Learned estimates of DFT results for materials that may not exist

Within an ML model of a learned potential, melt-quenched amorphous As0.25Si0.25Sb0.23Se0.2Te0.07 is found to have a mass density (ρ) of 4.6 g/cm³.
Within an ML model of a learned potential, melt-quenched amorphous Si0.64Ta0.26Sr0.1O2.03 is found to have a mass density (ρ) of 3.8 g/cm³.